Estimated by a model fitted to DFT

At the ML-predicted HSE06 level, the Bi_Si–Na_i complex in diamond cubic Si (Fd-3m, no. 227) shows an E_bind for neutral defects (> 0 is attractive) of 0.18 eV.
At the surrogate HSE06 level, the barium–vacancy pair moving on the carbon sublattice in SiC (F-43m, no. 216) (3C, q=-2) shows a migration barrier of 4.8 eV.
According to ML-predicted r²SCAN, hafnium interstitial migration in WSe2 (P63/mmc, no. 194) (bulk 2H, q=+2) has a migration barrier of 1.74 eV.
At the surrogate HSE06 level, Re on Sn's site next to interstitial Cr in rutile SnO2 (P42/mnm) shows an E_bind for n-type limit, EF = Ec (> 0 is attractive) of 0.91 eV.
According to ML-predicted HSE06, Y on Hf's site next to a vacancy of Hf in HfO2 (Pca21) has an E_bind for Y_Hf[−] + Va_Hf[4−] → (Y_Hf–Va_Hf)[5−] (> 0 is attractive) of -0.44 eV.
At the ML-HSE06 level, the La_Ga–Li_Ga complex in alpha-GaN shows an E_bind for La_Ga[0] + Li_Ga[2−] → (La_Ga–Li_Ga)[2−] (> 0 is attractive) of 0.28 eV.
According to ML-predicted HSE06, the titanium–vacancy pair moving on the carbon sublattice in C (Fd-3m, no. 227) (diamond-cubic, q=-1) has a migration barrier of 8.44 eV.
At the surrogate HSE06 level, C on O's site next to Cu on Ge's site in rutile GeO2 (P42/mnm) (remark: shallow levels aren't counted) shows a (2+/+) CTL above the VBM of 1.83 eV.
At the ML-r²SCAN level, bromine interstitial migration in SiO2 (P3221, no. 154) (α-quartz, q=-1) shows a migration barrier of 0.26 eV.
According to surrogate HSE06, the Mo_Ga–Ga_i complex in beta-Ga2O3 has an E_bind for Mo_Ga[+] + Ga_i[3+] → (Mo_Ga–Ga_i)[4+] (> 0 is attractive) of -0.78 eV.
At the surrogate HSE06 level, the Be_Al–Si_O complex in alpha-Al2O3 shows an E_bind for Be_Al[−] + Si_O[6+] → (Be_Al–Si_O)[5+] (> 0 is attractive) of 4.54 eV.
According to surrogate HSE06, Fe on Hf's site next to Sr on Hf's site in HfZrO4 (Pc) (an ordered alloy) has an E_bind for Fe_Hf[+] + Sr_Hf[0] → (Fe_Hf–Sr_Hf)[+] (> 0 is attractive) of 0.66 eV.
At the estimated HSE06 level, the Ga_Zr–Be_i complex in m-ZrO2 shows an E_bind for Ga_Zr[−] + Be_i[−] → (Ga_Zr–Be_i)[2−] (> 0 is attractive) of 0.71 eV.
At the ML-predicted r²SCAN level, the gallium–vacancy pair moving on the gold sublattice in Au (Fm-3m, no. 225) (fcc) shows a migration barrier of 0.56 eV.
At the ML-HSE06 level, the Si_Ga–C_i complex in cubic GaAs shows an E_bind for neutral defects (> 0 is attractive) of 1.15 eV.
According to ML-predicted HSE06, the B_In–N_O complex in cubic In2O3 has an E_bind for B_In[0] + N_O[3+] → (B_In–N_O)[3+] (> 0 is attractive) of 2.08 eV.